1. C12H8F2OSe in P-1: ML-r²SCAN+rVV10 n-type DOS effective mass 5.9 mₑ
2. RuCl2F2 in Cmmm: ML-r²SCAN+rVV10 n-type DOS effective mass 9.0 mₑ
3. BaSb in P-62m: ML-r²SCAN+rVV10 n-type DOS effective mass 0.51 mₑ
4. Cu2ScAlO4 in Pbcn: ML-r²SCAN n-type DOS effective mass 1.17 mₑ
5. Hg3Fe2V(SO4)6 in Cm: ML-r²SCAN+U n-type DOS effective mass 9.8 mₑ
6. Na6Li4Mg15F40 in I-43m: ML-r²SCAN+rVV10 n-type DOS effective mass 0.60 mₑ
7. CaTiSb(PO4)3 in R3c: ML-r²SCAN+U n-type DOS effective mass 23.4 mₑ
8. KSn2V3O9 in Cm: ML-r²SCAN+U n-type DOS effective mass 7.4 mₑ